## monolayer antimonene on Ru(11-20)
ML-r²SCAN+rVV10 results
work per unit area to rigidly separate the interface: 4.7 J m⁻²

## 1L-antimonene supported on Cu(111)
ML-r²SCAN+rVV10 results
work per unit area to rigidly separate the interface: 1.2 J m⁻²